Machine-learning estimates, not calculations

4H-CSi, In_C-Be_i pair by estimated HSE06 -> binding energy Eb ((In_C-Be_i)⁺¹ from In_C⁻¹ + Be_i⁺², isolated defects minus complex) 2.08 eV
diamond cubic Si [Fd-3m], Al_Si-Be_Si pair by ML-predicted HSE06 -> binding energy Eb (neutral pair from neutral constituents, isolated defects minus complex) 0.32 eV
monoclinic HfO2, La_Hf-O_Hf pair by ML-estimated HSE06 -> binding energy Eb ((La_Hf-O_Hf)⁺¹ from La_Hf⁻¹ + O_Hf⁺², isolated defects minus complex) 1.49 eV
monoclinic O2Zr [P21/c], Sc_Zr-Cr_i pair by ML-estimated HSE06 -> binding energy Eb ((Sc_Zr-Cr_i)⁺² from Sc_Zr⁻¹ + Cr_i⁺³, isolated defects minus complex) 1.03 eV